Surrogate-model predictions for known or invented materials:

We ran an ML model of a dielectric-dependent hybrid + spin-orbit coupling on BaSnO3/BiInO3 on SrTiO3(001) (remark: this method failed a lab check) and found that its valence-band edge of BaSnO3 above that of BiInO3 is -1.53 eV.

When the PbHfO3/Sr0.5Ba0.5HfO3 heterojunction on BaHf0.5Ti0.5O3(001) is calculated with an ML model of a dielectric-dependent hybrid + spin-orbit coupling (remark: this method failed a lab check), the conduction-band edge of Ba0.5Sr0.5HfO3 above that of PbHfO3 is 1.50 eV.

We ran ML-r²SCAN, quasi-harmonic to first order on La1 N4 Zr3 [#166] and found that its mean linear thermal expansion coefficient at 300 K from r2SCAN is 7.3 ppm/K.

We ran ML-DFT (r2SCAN) on a neutral Ni vacancy in Y2Ni2Ag [Cmmm] (Ni-rich) and found that its E_f is 0.93 eV.

When the GaAs/In0.125Ga0.875As0.9375P0.0625 heterojunction on GaAs(001) is calculated with ML-HSE06 + spin-orbit coupling (remark: this method failed a lab check), the valence-band edge of GaAs above that of In0.125Ga0.875As0.9375P0.0625 is -0.03 eV.

When a-Si0.13Te0.18Se0.69 is calculated with ML-r²SCAN+D3 (remark: a learned potential made the glass), the energy of formation is -0.09 eV/atom.

When Cl3 Mg1 O4 Y3 [#107] is calculated with ML-r²SCAN+rVV10, the electron effective mass is 0.65 mₑ.

When a-Si–B–C–N (49 at.% Si, 26 at.% B, 14 at.% C and 11 at.% N, ρ = 2.307 g/cm³) is calculated with ML-DFT (r2SCAN) (remark: a learned potential made the glass), the static k value is 16.6.

When Ge1 O4 Sr2 [#65] is calculated with ML-DFT (r2SCAN), the average LTC at 300 K excluding isotope scattering, from r2SCAN Boltzmann transport calculations is 7.5 W/mK.

When Al1 Si2 Y2 [#127] is calculated with ML-DFT (r2SCAN), the predicted band gap Eg is 0.00 eV.

When a-Ga0.11Sb0.15Te0.74 is calculated with ML-r²SCAN+rVV10 (remark: a learned potential made the glass), the formation energy E_f is -0.04 eV/atom.

We ran ML-DFT (r2SCAN) on V6CoAl [Pm-3] and found that its compression modulus is 191 GPa.

We ran ML-HSE06 + spin-orbit coupling on GaAs0.5625Sb0.4375/In0.0625Ga0.9375As0.3125Sb0.6875 on InP(001) (remark: this method failed a lab check) and found that its valence-band edge of GaAs0.5625Sb0.4375 above that of In0.0625Ga0.9375As0.3125Sb0.6875 is -0.24 eV.

When the baddeleyite-structured ZrO2(111)/Al3Sc(111) interface is calculated with ML-r²SCAN+rVV10 (remark: this method failed a lab check), the interface separation energy is 1.16 J/m^2.

When the β-Ga0.75Al1.25O3/β-Ga1.25Al0.75O3 heterojunction on β-Al0.5Ga1.5O3(001) is calculated with an ML model of a dielectric-dependent hybrid + spin-orbit coupling (remark: this method failed a lab check), the conduction-band edge of β-Al0.75Ga1.25O3 above that of β-Al1.25Ga0.75O3 is -0.49 eV.

We ran ML-DFT (r2SCAN) on Co0.46Fe0.31Ga0.08B0.15 amorphous alloy (remark: a learned potential made the glass) and found that its formation energy E_f is 0.01 eV/atom.